A fitted model's guesses for real and hypothetical materials (not first-principles results):

We ran ML-r2SCAN+rVV10 with HSE06 band edges on Cmc21 Al4CO4(010) on P-421m BaSe3(001) and found that its valence offset (film less substrate) is -1.78 eV.
We ran an ML model of a learned potential on non-crystalline Se<sub>0.54</sub>Ge<sub>0.26</sub>Te<sub>0.1</sub>Si<sub>0.07</sub>As<sub>0.03</sub> and found that its density is 4.13 g/cm³.
We ran ML-r2SCAN on praseodymium manganese barium hydride (Pr<sub>2</sub>MnBa<sub>2</sub>H) [R3m, #160] and found that its resistivity at 300 K is 119 μΩ cm.
When PdGe deposited on ZnSe(110) is calculated with ML-r2SCAN with HSE06 band edges (remark: this method failed a lab check), the electron barrier is 1.08 eV.
When the (100) surface of ErScCl6 [Amm2] is calculated with ML-r2SCAN+rVV10, the surface energy is 0.15 J/m².
We ran ML-r2SCAN with hybrid band edges on amorphous Zr1O1.45N0.36 on monolayer WSe2 (remark: a learned potential made the glass; this method failed a lab check) and found that its electron barrier is 0.91 eV.
We ran ML-PBE0 on BCu3Hf3F21 [P4212] (remark: without LO-TO splitting) and found that its top optical phonon is 952 cm⁻¹.
When V<sub>4</sub>Zn<sub>3</sub>Ga<sub>6</sub>Sn<sub>3</sub>O<sub>24</sub> [P2<sub>1</sub>, #4] (evaluated at temperature T = 300 K) is calculated with ML-r2SCAN+U, the isotopically pure lattice thermal conductivity is 6.1 W/(m K).